Estimates, from a fitted model

For each compound: ML-estimated enthalpy of formation from the elements [eV/atom]; ML-estimated Debye temperature [K]; ML-estimated thermal conductivity κ [W/m·K]; ML-estimated melting point [K]
Gd4Cd3 = -0.33 177 10 1200
La2SCl4 = -2.7 241 1.2 1200
PSeF = -1.1 171 3.0 440
Na3Sn2 = -0.24 204 1.4 790
Al4GeS8 = -1.1 371 1.9 1400
Na2Sm2HgO5 = -2.5 304 2.0 1600
NbPd2 = -0.37 352 49 1900
Ni2SeO4 = -1.2 461 4.0 1500